Machine-learning estimates, not calculations

compound & functional & work of separation [J/m²] \\
\hline
P-6m2 LiPd(10-10) on C2/m Ni3Sn4(20-1) & estimated r2SCAN+rVV10 & 2.73 \\
ZrSiS(001)/Pd$_{4}$Se(001) & estimated r2SCAN+rVV10 & 1.93 \\